According to ML-r²SCAN with hybrid band edges, the 1L WS2/Si0.9Mg0.1O1.9 interface (remark: a learned potential made the glass; this method failed a lab check) has an electron barrier height of 2.6 eV.